Estimated by a model fitted to DFT

## TaB(001) (Cmcm)/SrNb4O6(001) (P4/mmm) interface
ML-predicted r²SCAN+rVV10 results
interface separation energy: 2.45 J m⁻²

## LaPt2(111) (Fd-3m)/NbSb2(10-1) (C2/m) interface
ML-predicted r²SCAN+rVV10 results
interface separation energy: 2.21 J m⁻²

## Fm-3m Pd(100) on Fm-3m K2Te(111)
ML-predicted r²SCAN+rVV10 results
remark: this method failed a lab check: work of separation
interface separation energy: 1.02 J m⁻²

## YB6(110) (Pm-3m)/Mo3Al2C(110) (P4132) interface
ML-predicted r²SCAN+rVV10 results
interface separation energy: 3.85 J m⁻²

## R-3m Bi2Te3(0001) on R-3m NaTmS2(10-14)
ML-predicted r²SCAN+rVV10 results
interface separation energy: 0.29 J m⁻²

## SrPd5(0001) (P6/mmm)/IrO2(110) (P42/mnm) interface
ML-predicted r²SCAN+rVV10 results
interface separation energy: 2.39 J m⁻²

## Hf3Si2(110) (P4/mbm)/Sc4C3(110) (I-43d) interface
ML-predicted r²SCAN+rVV10 results
remark: this method failed a lab check: work of separation
interface separation energy: 3.53 J m⁻²

## TiN(100) (Fm-3m)/CoF2(110) (P42/mnm) interface
ML-predicted r²SCAN+rVV10 results
remark: this method failed a lab check: work of separation
interface separation energy: 1.35 J m⁻²